# Machine-learning estimates for possibly hypothetical materials

| compound | space group | system | functional | ionization energy [eV] |
|---|---|---|---|---|
| C2H5O6P | P21/c | (101) surface | ML-r²SCAN | 7.45 |
| FrNbB2S6 | Pna2_1 | (120)-oriented surface | ML-r²SCAN | 5.44 |
| Bi2Ce2O7 | Fd-3m | (110)-oriented surface | ML-r²SCAN | 5.30 |
| KTl2GaI4 | P2/m | (20-1)-oriented surface | ML-r²SCAN+rVV10 | 5.23 |
| HgSb2 | Pna2_1 | (100)-oriented surface | ML-r²SCAN | 4.60 |
| CsYLa2Se2As2 | R-3m | (0001) surface | ML-r²SCAN+rVV10 | 1.38 |
| Y2O2Te | I4/mmm | (112) surface | ML-r²SCAN+D4 | 3.94 |
| In3SbS6 | P-1 | (11-1)-oriented surface | ML-r²SCAN+rVV10 | 6.08 |